Estimates, from a fitted model

Columns: ML-estimated fundamental band gap [eV]; ML-estimated volume per atom [Å³]; ML-estimated static dielectric constant
CsLi₀.₀₆W₁.₉₄O₆ (cesium lithium tungsten oxide) is 3.12 15.5 29.6
Hf₀.₉₉Y₀.₀₁O₂ (hafnium yttrium oxide) is 5.85 11.4 18.3
cubic Sc₂Cu₀.₉Ag₀.₁Se₄ (scandium copper silver selenide) (Fd3̄m) is 0.81 23 14.9
Sr₀.₉₈Ba₀.₀₂CaGeO₄ is 5.21 14.6 10.6
ZnSiAs₁.₅P₀.₅ is 1.86 21 11.8
Se₀.₉₆S₀.₀₄ is 1.92 28 11.2
Gd₂BaO₄ (gadolinium barium oxide) is 4.92 16.2 20.8
Ba₄Sr₄In₃Cu₆O₁₉ is 1.50 14.1 17.5
RbEuSiO4 is 3.43 15.0 10.2
cubic Eu₀.₉Ba₀.₁Te (europium barium telluride) (Fm3̄m) is 2.02 36 11.9
Ru₀.₉Rh₀.₁Sb₂ (ruthenium rhodium antimonide) is 0.34 21 35.7
Al₀.₅In₀.₅N (aluminum indium nitride) is 2.86 12.6 10.2
Bi₀.₆Gd₀.₄TaO₄ (bismuth gadolinium tantalum oxide) is 3.63 13.3 49.0
Sn₀.₁₂Ca₀.₈₈Se (tin calcium selenide) is 2.74 26 14.4
Al₀.₀₄Ga₀.₉₆N (aluminum gallium nitride) is 3.42 11.5 9.7
NaLi₂BiBr₆ (sodium lithium bismuth bromide) is 2.78 28 12.8
K₂HgTe₂ (potassium mercury telluride) is 1.90 38 9.6
CuAl₀.₉₇Ga₀.₀₃O₂ (copper aluminum gallium oxide) is 3.46 10.2 8.8
Cd0.13Zn0.87Se is 2.47 23 9.2
CsCaAs₃O₉ is 4.87 16.2 8.0
Ge₀.₉Sn₀.₁Se is 1.08 24 29.1
Li2CoSi3S8 is 2.58 20 7.9
Ni(BrO3)2 is 3.88 14.0 5.9
Y₃MgTl₃Te₇ (yttrium magnesium thallium telluride) is 1.16 33 21.4